formula & symmetry & case & theory & remark & result \\
\hline
InAlP₂ & I4̄2d & phosphorus self-interstitial & ML-r²SCAN with HSE06 band edges & further charges may be stable & (0/+1) CTL above the VBM 1.12 eV \\
Sr₂BiTaO₆ & C2/m & single Bi ↔ Ta site swap, charge: 0 & ML-DFT-r2SCAN & - & ΔE for site exchange of a nearby atom pair 0.85 eV \\